Estimated by a model fitted to DFT

We ran ML-HSE06 on Si on the As site next to Na in an interstitial position in ZB gallium arsenide and found that its E_bind (energy released on pairing) for Fermi energy at mid-gap is 0.38 eV.

When Ba on the Ga site next to Zn on the Ga site in alpha-gallium nitride is calculated with ML-HSE06, the E_bind (energy released on pairing) for Ba(Ga)^{1-} + Zn(Ga)^{1-} → (Ba(Ga)-Zn(Ga))^{2-} is -0.36 eV.

We ran surrogate HSE06 on Zn on Si's site next to interstitial C in α-quartz SiO2 [P3221] and found that its E_bind (energy released on pairing) for Zn(Si)^{2-} + C(i)^{2-} → (Zn(Si)-C(i))^{4-} is -1.88 eV.

We ran ML-predicted HSE06 on Mg on the Zr site next to H in an interstitial position in zircon (ZrSiO4) and found that its E_bind (energy released on pairing) for Mg(Zr)^{2-} + H(i)^{1+} → (Mg(Zr)-H(i))^{1-} is 1.36 eV.